Formula & Symmetry & Method & Magnitude of the valence-band spin splitting [meV] \\
\hline
C$_{12}$H$_{22}$N$_{2}$O$_{3}$S & #7 & ML-r2SCAN with spin–orbit coupling & 0.0 \\
Rb2NiO2 & P21/c & ML-r2SCAN with spin–orbit coupling & 0.0 \\
Fr2LiAcBr6 & Fm-3m & ML-r2SCAN with spin–orbit coupling & 0.0 \\
Ba$_{4}$TiSb$_{4}$ & #40 & ML-r2SCAN with spin–orbit coupling & 2.4 \\
RbCsMoS$_{4}$ & #11 & ML-r2SCAN with spin–orbit coupling & 0.0 \\
C$_{20}$H$_{20}$S$_{2}$ & #2 & ML-r2SCAN with spin–orbit coupling & 0.0 \\
Ag2CdGeS4 & I-42m & ML-r2SCAN with spin–orbit coupling & 0.3 \\
Ge$_{10}$H$_{9}$Cl$_{4}$O$_{3}$Pt & #11 & ML-r2SCAN with spin–orbit coupling & 0.0 \\